Estimates for ideal, clean interfaces

* Ni(001) on IrO$_2$(101): ML-predicted r2SCAN+rVV10 (remark: this method has passed no lab check, and failed one on pairs that react) work of separation 3.47 J/m²